ML-HSE06 predicts that interstitial O in Y6WO12 in R-3 (remark: further charges may be stable) has a (+/0) charge transition level above the VBM of 1.0 eV.
ML-HSE06 predicts that F on the O site in SrCa(CO$_{3}$)$_{2}$ in Pmc2$_{1}$, no. 26 (remark: further charges may be stable) has a (+/0) charge transition level above the VBM of 3.8 eV.
ML-HSE06 predicts that a Sn antisite on the Zn site in Ag$_{2}$ZnSnS$_{4}$ (silver zinc tin sulfide) in I-42m, no. 121 (remark: further charges may be stable) has a (+/0) charge transition level above the VBM of 0.8 eV.
ML-HSE06 gives Ga on the Ge site in ordered Ge$_{0.5}$Si$_{0.5}$S$_{2}$ in I-4, no. 82 (remark: further charges may be stable) a (+/0) charge transition level above the VBM of 0.4 eV.
ML-HSE06 predicts that Fe on the Na site in NaPH$_{2}$Se$_{2}$ in C2/m, no. 12 (remark: further charges may be stable) has a (+/0) charge transition level above the VBM of 1.7 eV.
ML-r2SCAN with HSE06 band edges predicts that interstitial Sn in BaMo4O8(PO4)2 in I-42m (remark: further charges may be stable) has a (+/0) charge transition level above the VBM of 2.0 eV.
ML-r2SCAN+rVV10 with HSE06 band edges gives Bi on F's site in Ca2BiF in P21/c (remark: further charges may be stable) a (+/0) charge transition level above the VBM of 0.3 eV.
ML-r2SCAN+rVV10 with HSE06 band edges predicts that a S antisite on the Cs site in Cs$_{4}$LiNp$_{3}$P$_{2}$S$_{14}$ in P1, no. 1 (remark: further charges may be stable) has a (+/0) charge transition level above the VBM of 0.7 eV.
ML-HSE06 gives Mo on the Sb site in BaSb$_{2}$O$_{6}$ (barium antimonate) in P-31m, no. 162 (remark: further charges may be stable) a (+/0) charge transition level above the VBM of 2.8 eV.
ML-r2SCAN+rVV10 with HSE06 band edges predicts that Al on the Zn site in CaZnSe$_{2}$ in I-42d, no. 122 (remark: further charges may be stable) has a (+/0) charge transition level above the VBM of 2.9 eV.
ML-HSE06 gives Sm on Pd's site in PdSeO3 in C2/m (remark: further charges may be stable; 4f levels left out) a (+/0) charge transition level above the VBM of 1.5 eV.
ML-HSE06 gives N on the S site in Ba$_{2}$P$_{2}$S$_{6}$ (barium hexathiohypodiphosphate) in P2$_{1}$/c, no. 14 (remark: further charges may be stable) a (+/0) charge transition level above the VBM of 0.8 eV.
ML-r2SCAN with HSE06 band edges gives a H interstitial in YRuO$_{4}$ in P2/c, no. 13 (remark: further charges may be stable) a (+/0) charge transition level above the VBM of 1.9 eV.
ML-r2SCAN with HSE06 band edges gives O vacancy in BaSr2AlO4F in I4/mcm (remark: further charges may be stable) a (+/0) charge transition level above the VBM of 3.3 eV.
ML-DD-RSH-CAM gives F on the Se site in Mg$_{2}$ZnSe$_{2}$S in Cmc2$_{1}$, no. 36 (remark: further charges may be stable) a (+/0) charge transition level above the VBM of 3.5 eV.
ML-HSE06 predicts that As on the S site in YCuTeS in P2$_{1}$/c, no. 14 (remark: further charges may be stable) has a (+/0) charge transition level above the VBM of 0.0 eV.
ML-HSE06 gives a N monovacancy in BaWON$_{2}$ in P1, no. 1 (remark: further charges may be stable) a (+/0) charge transition level above the VBM of 1.5 eV.
ML-r2SCAN with HSE06 band edges predicts that Ta on the Zr site in Pb$_{4}$ZrTi$_{3}$O$_{12}$ (PZT 25/75) in I4mm, no. 107 (remark: further charges may be stable) has a (+/0) charge transition level above the VBM of 3.0 eV.
ML-r2SCAN with HSE06 band edges gives an O monovacancy in Mg$_{3}$Ti$_{3}$Ga$_{6}$H$_{6}$C$_{8}$O$_{20}$ in Pm, no. 6 (remark: further charges may be stable) a (+/0) charge transition level above the VBM of 1.1 eV.
ML-r2SCAN with HSE06 band edges predicts that Ti on Al's site in La4Al2O9 in P21/c (remark: further charges may be stable) has a (+/0) charge transition level above the VBM of 4.7 eV.
ML-HSE06 gives a F vacancy (VF) in BaTaF7 in No. 205 (remark: further charges may be stable) a (+/0) charge transition level above the VBM of 6.8 eV.
ML-HSE06 predicts that F on the O site in C$_{7}$H$_{8}$O$_{2}$S$_{2}$ in Pm, no. 6 (remark: further charges may be stable) has a (+/0) charge transition level above the VBM of 0.9 eV.
ML-r2SCAN with HSE06 band edges predicts that interstitial H in SmVO4 in P21/c (remark: further charges may be stable; 4f levels left out) has a (+/0) charge transition level above the VBM of 3.5 eV.
ML-DD-RSH-CAM gives a native Ge interstitial in KGeSe$_{3}$ in Cc, no. 9 (remark: further charges may be stable) a (+/0) charge transition level above the VBM of 1.6 eV.
ML-r2SCAN with HSE06 band edges gives Li on the Zn site in tetragonal zinc orthotitanate (remark: further charges may be stable) a (+/0) charge transition level above the VBM of 0.7 eV.
ML-HSE06 gives a Te antisite on the Hg site in MgCdHgTe$_{3}$ in Cc, no. 9 (remark: further charges may be stable) a (+/0) charge transition level above the VBM of 0.4 eV.
ML-HSE06 predicts that a native O interstitial in YV$_{3}$O$_{9}$ in C2/c, no. 15 (remark: further charges may be stable) has a (+/0) charge transition level above the VBM of 1.8 eV.
ML-r2SCAN+rVV10 with HSE06 band edges gives O on the P site in Sr$_{2}$GaSiP in P2$_{1}$/m, no. 11 (remark: further charges may be stable) a (+/0) charge transition level above the VBM of 0.4 eV.
ML-HSE06 gives Gd on the Ca site in Ca$_{2}$Bi$_{2}$Se$_{5}$ in P-3m1, no. 164 (remark: further charges may be stable; 4f levels left out) a (+/0) charge transition level above the VBM of 1.4 eV.
ML-HSE06 gives Ca on the Hg site in RbHg$_{2}$GaTe$_{4}$ in I-42m, no. 121 (remark: further charges may be stable) a (+/0) charge transition level above the VBM of 0.0 eV.
ML-DD-RSH-CAM gives C on the N site in PtN$_{2}$S$_{2}$ in C2/m, no. 12 (remark: further charges may be stable) a (+/0) charge transition level above the VBM of 1.6 eV.
ML-r2SCAN+rVV10 with HSE06 band edges gives Br on the O site in V$_{2}$O$_{5}$ (vanadium(V) oxide) in Pnma, no. 62 (remark: further charges may be stable) a (+/0) charge transition level above the VBM of 2.7 eV.